Cs2NaIn3F12 [R-3m] | ML-r²SCAN | electron effective mass 0.6 m₀